Approximate values: calculated results with some random noise added.

Method: approximate HSE06 hybrid DFT; property: binding energy E_b (Fermi energy at the conduction band edge, > 0 is attractive); structure: interstitial H next to interstitial H in Si2N2O (Cmc21) (remark: the host may rearrange around H_i–H_i(-2)); value: about -0.04 eV.
With approximate r2SCAN+rVV10 with HSE06 band edges, the valence-band edge of TiNBr above that of MgI₂ for a MgI₂/TiNBr heterobilayer (remark: this method failed a lab check: barrier for holes) is -0.37 eV.
Question: For hexagonal MoTe₂(0001)/PbSe(100), what is the valence-band edge of MoTe₂ above that of PbSe in approximate r2SCAN+rVV10 with HSE06 band edges? Answer: -0.3 eV.
With approximate HSE06 hybrid DFT, the metastable charge-state transition level (−2/−1) under the CBM for a vacancy–silicon defect pair (Va_Zr–Si_Zr) in m-ZrO₂ is 3.13 eV.
Turning to C on O's site next to La on Zr's site in HfZrO4 (Pc, an ordered alloy), the approximate r2SCAN meta-GGA minimum computed energy of the pair at 4.09 Å relative to the pair at its shortest separation (total charge -3) amounts to -0.9 eV.
[approximate HSE06 hybrid DFT] The E_mig for 3D diffusion for Ta migration by the interstitial mechanism in Sc2O3 (Ia-3, bixbyite, charge +5) (remark: r2SCAN's barrier changed by -0.33 eV from the smaller supercell to the larger, so it may not be converged in the cell's size) is about 2.7 eV.
For BaO₂(001)/GeSe(001), approximate r2SCAN+rVV10 with HSE06 band edges gives the valence-band edge of BaO₂ above that of GeSe as -0.02 eV.
The approximate HSE06 hybrid DFT functional places the binding energy E_b (neutral pair from neutral constituents, > 0 is attractive) for an aluminum–aluminum defect pair (Al_Ga–Al_Ga) in hexagonal GaN at 0.38 eV.
For B on Si's site in Si2N2O (Cmc21), the approximate HSE06 hybrid DFT charge-state transition level (−1/0) referenced to the VBM is about 1.3 eV.
